Estimated by a model fitted to DFT

{"compound": "tetragonal Ti2N(110)/orthorhombic InS(101)", "method": "ML-r²SCAN+rVV10", "remark": "this method failed a lab check: work of separation", "ideal work of separation [J m⁻²]": 3.3}